These calculated values have been blurred a little, so none is exact.

Next is In in Ru at 400 K, where approximate DFT-r2SCAN puts the segregation energy at the most favourable site at about -0.8 eV.
When PtSeTe/MoSe2 bilayer is treated with approximate r2SCAN+rVV10 with HSE06 band edges, the conduction band offset Ec(PtSeTe) − Ec(MoSe2) is 0.06 eV.
For the valence band offset Ev(In0.1875Al0.8125N) − Ev(In0.0625Al0.125Ga0.8125N) for the In0.1875Al0.8125N/In0.0625Al0.125Ga0.8125N heterojunction (substrate: GaN(0001)) (remark: this method failed a lab check: barrier for holes), the approximate HSE06 + SOC value is -0.20 eV.
If approximate HSE06 + SOC is used for the Hg0.25Zn0.75S0.0625Te0.9375/AlSb heterojunction (substrate: InAs(110)), the resulting valence band offset Ev(Hg0.25Zn0.75S0.0625Te0.9375) − Ev(AlSb) is about -0.22 eV.
